Q: What does ML-r2SCAN+U give for ScTaVO6 in P42nm?
A: The hole mass (along c) is 12 m_e.

Task: estimate the ML-r2SCAN+U result for LiSrVF6 in #149.
Answer: highest phonon frequency 605 cm-1

Task: estimate the ML-r2SCAN result for La2Y6In2Fe3P9 in P3m1.
Answer: reflectance (550 nm) 39 %

Q: What does ML-r2SCAN give for PtSnSi22O48 in #12?
A: The universal anisotropy index is 0.7.

Q: What does ML-r2SCAN shifted to the HSE06 gap give for Ac2O2Te in #164?
A: The Abbe number is 15.

Q: What does ML-r2SCAN+U give for LuFe7(PO4)8 in #1?
A: The magnon bandwidth is 2.1 meV.

Q: What does ML-r2SCAN give for GdZnCo7Ge2Au4 in #123?
A: The least unscreened plasma energy over polarisations is 2.6 eV.

Task: estimate the ML-r2SCAN result for Sc2MoPt9 in #123.
Answer: width of hyperbolic range 0.00 eV

Task: estimate the ML-r2SCAN result for V3Ni4Si4 in #71.
Answer: interband ε2 (1 eV) 32

Task: estimate the ML-r2SCAN result for Ca2IrC2 in P-3m1.
Answer: reflectance (550 nm) 34 %

Q: What does ML-r2SCAN + spin-orbit coupling give for K2Tl3Br4F in #2?
A: The conduction spin splitting coefficient α is 0.000 eV Å.

Task: estimate the ML-r2SCAN result for DyBi2SO2F3 in #129.
Answer: electron polaron mass 0.5 m_e

Q: What does ML-r2SCAN shifted to the HSE06 gap give for Zn2AlSbO6 in P21/c?
A: The refractive index at 589 nm is 1.9.

Task: estimate the ML-r2SCAN+rVV10 and r2SCAN result for B2MgO4 in #12.
Answer: hole polaron binding 437 meV

Task: estimate the ML-r2SCAN+rVV10 shifted to the HSE06 gap result for MnZnCdHgTe4 in #25.
Answer: birefringence at 589 nm 0.09

Task: estimate the ML-r2SCAN result for ZrRhSn3 in C2/m.
Answer: unscreened plasma energy of free electrons 3.2 eV

Task: estimate the ML-r2SCAN+rVV10 result for an IrSi(010)/Cu(111) stack.
Answer: contact potential 0.1 eV

Q: What does ML-r2SCAN give for NaMg4As3 in #166?
A: The electronic polarisability is 30 Å³ per formula unit.

Task: estimate the ML-r2SCAN+rVV10 and r2SCAN result for Rb2AgAuCl6 in I4/mmm.
Answer: strongest infrared line's intensity 271 km/mol

Q: What does ML-HSE06 give for ZnW2O7 in #4?
A: The birefringence is 0.19.

Task: estimate the ML-r2SCAN result for Ta3Nb42V2Sn3Au3 in #65.
Answer: reflectance (650 nm) 64 %

Task: estimate the ML-r2SCAN result for Sc2RhGe2 in #127.
Answer: width of hyperbolic range 0.00 eV

Task: estimate the ML-r2SCAN shifted to the HSE06 gap result for Sr6Gd7O16F in I-42d.
Answer: refractive index at 589 nm (across c) 1.9

Q: What does ML-r2SCAN+U and HSE06 give for PbCa(CO3)2 in #148?
A: The refractive index is 1.7.